Predictions of a model fitted to DFT for real and hypothetical materials:

With an ML model of the study of adsorption in HSE06+D4 (starting from r2SCAN's structures), we obtain for the (001) facet of La2O5Sn (space group C2/m) a ΔE_F* (HSE06+D4) of 1.1 eV.
Calculations on I12Mg3Sb2Sn3 (space group P3m1) with ML-HSE yield a predicted band gap E_g of 1.3 eV.